Machine-learning estimates, not calculations

We ran ML-predicted HSE06 on Nb on Hf's site next to Si on O's site in monoclinic HfO2 and found that its binding energy, neutral complex from neutral partners is 1.74 eV.